Estimates for ideal, clean interfaces

ML-predicted r²SCAN+rVV10 run on Hf₃Si₂(110) [P4/mbm] on an Al(100) [Fm3̄m] substrate finished: ideal work of separation (W_sep) = 3.6 J/m²
ML-predicted r²SCAN+rVV10 run on Be(0001)/NbB(111) (remark: this method has passed no lab check, and failed one on pairs that react) finished: separation work = 3.67 J/m²
ML-predicted r²SCAN+rVV10 run on V₃B₂(110) [P4/mbm] on an AlB₂(0001) [P6/mmm] substrate finished: ideal work of separation (W_sep) = 5.88 J/m²
ML-predicted r²SCAN+rVV10 run on BAsO₄(100) [I4̄] on a CaCN₂(011̄2) [R3̄m] substrate finished: ideal work of separation (W_sep) = 0.48 J/m²
ML-predicted r²SCAN+rVV10 run on Co₂MnGa(111) [Fm3̄m] on a GaAs(111)A [F4̄3m] substrate (remark: this method failed a lab check: work of separation) finished: ideal work of separation (W_sep) = 2.77 J/m²
ML-predicted r²SCAN+rVV10 run on Y₂C(101̄4) [R3̄m] on a K₂O(110) [Fm3̄m] substrate (remark: this method failed a lab check: work of separation) finished: ideal work of separation (W_sep) = 1.34 J/m²
ML-predicted r²SCAN+rVV10 run on TaB₂(101̄2) [P6/mmm] on a NaCl(100) [Fm3̄m] substrate (remark: this method failed a lab check: work of separation) finished: ideal work of separation (W_sep) = 0.69 J/m²
ML-predicted r²SCAN+rVV10 run on Bi(0001) [R3̄m] on a PtCoO₂(0001) [R3̄m] substrate finished: ideal work of separation (W_sep) = 2.42 J/m²
ML-predicted r²SCAN+rVV10 run on AlAs(110) [F4̄3m] on a Ba₂CaWO₆(001) [I4/m] substrate finished: ideal work of separation (W_sep) = 1.35 J/m²
ML-predicted r²SCAN+rVV10 run on ThP(100) [Fm3̄m] on a Sr₄As₂O(001) [I4/mmm] substrate (remark: this method failed a lab check: work of separation) finished: ideal work of separation (W_sep) = 0.72 J/m²
ML-predicted r²SCAN+rVV10 run on YSi₂(103) [I4₁/amd] on a CoPt(001) [P4/mmm] substrate finished: ideal work of separation (W_sep) = 4.92 J/m²
ML-predicted r²SCAN+rVV10 run on CoB(001) [Pnma] on an InSb(110) [F4̄3m] substrate (remark: this method failed a lab check: work of separation) finished: ideal work of separation (W_sep) = 1.97 J/m²
ML-predicted r²SCAN+rVV10 run on PbTiO₃(100) [P4mm] on a PrOCl(001) [P4/nmm] substrate finished: ideal work of separation (W_sep) = 0.74 J/m²
ML-predicted r²SCAN+rVV10 run on NbAs(101) [I4₁md] on a CuTe(001) [Pmmn] substrate finished: ideal work of separation (W_sep) = 0.97 J/m²
ML-predicted r²SCAN+rVV10 run on Fd-3m TiW(111) [bcc (111)] on P4/mmm FePt(001) finished: ideal work of separation (W_sep) = 5.26 J/m²
ML-predicted r²SCAN+rVV10 run on AuSn(101̄1) [P6₃/mmc] on a Lu(0001) [P6₃/mmc] substrate finished: ideal work of separation (W_sep) = 3.15 J/m²
ML-predicted r²SCAN+rVV10 run on P-3m1 Ag2F(10-10) on I41/amd CaCrO4(101) (remark: this method failed a lab check: work of separation) finished: ideal work of separation (W_sep) = 1.09 J/m²
ML-predicted r²SCAN+rVV10 run on ZrOS(110) [P2₁3] on a Pb₂ZrTiO₆(100) [I4mm] [perovskite (110)] substrate finished: ideal work of separation (W_sep) = 1.73 J/m²
ML-predicted r²SCAN+rVV10 run on F-43m SiC(100) on I4/mmm Ba3In2O6(001) finished: ideal work of separation (W_sep) = 2.74 J/m²
ML-predicted r²SCAN+rVV10 run on SmRh(110) [Pm3̄m] on a Bi₂S₃(100) [Pnma] substrate (remark: this method failed a lab check: work of separation) finished: ideal work of separation (W_sep) = 1.85 J/m²
ML-predicted r²SCAN+rVV10 run on TiAl(110) [P4/mmm] on an AlAs(110) [F4̄3m] substrate (remark: this method failed a lab check: work of separation) finished: ideal work of separation (W_sep) = 1.79 J/m²
ML-predicted r²SCAN+rVV10 run on P6/mmm NbB2(0001) on P41212 SiO2(101) (remark: this method failed a lab check: work of separation) finished: ideal work of separation (W_sep) = 2.64 J/m²
ML-predicted r²SCAN+rVV10 run on GdGaO₃(001) [Pnma] on a Sr₃V₂O₈(011̄2) [R3̄m] substrate finished: ideal work of separation (W_sep) = 1.76 J/m²
ML-predicted r²SCAN+rVV10 run on Pnma PtGe(001) on F-43m GaAs(110) (remark: this method failed a lab check: work of separation) finished: ideal work of separation (W_sep) = 1.12 J/m²
ML-predicted r²SCAN+rVV10 run on NbRh₃(100) [Pm3̄m] on a Hf₂S(0001) [P6₃/mmc] substrate finished: ideal work of separation (W_sep) = 5.39 J/m²
ML-predicted r²SCAN+rVV10 run on ZrGe(010) [Pnma] on a BaO(100) [Fm3̄m] substrate (remark: this method failed a lab check: work of separation) finished: ideal work of separation (W_sep) = 0.99 J/m²
ML-predicted r²SCAN+rVV10 run on PrHg(100) [Pm3̄m] on a Pt₃Si(110) [C2/m] substrate finished: ideal work of separation (W_sep) = 3.58 J/m²
ML-predicted r²SCAN+rVV10 run on Os(0001) [P6₃/mmc] on a ScPt₃(111) [Pm3̄m] substrate finished: ideal work of separation (W_sep) = 5.24 J/m²
ML-predicted r²SCAN+rVV10 run on ZrRh₃(110) [Pm3̄m] on a La(0001) [P6₃/mmc] substrate finished: ideal work of separation (W_sep) = 4.33 J/m²
ML-predicted r²SCAN+rVV10 run on LiOH(001) [P4/nmm] on a RbErO₂(0001) [R3̄m] substrate finished: ideal work of separation (W_sep) = 0.16 J/m²
ML-predicted r²SCAN+rVV10 run on I4/mcm Mo5Si3(110) on P3121 GaPO4(10-12) (remark: this method failed a lab check: work of separation) finished: ideal work of separation (W_sep) = 2.3 J/m²
ML-predicted r²SCAN+rVV10 run on Na₂Te(110) [Fm3̄m] on a Ga₂O₃(011̄2) [R3̄c] substrate finished: ideal work of separation (W_sep) = 0.66 J/m²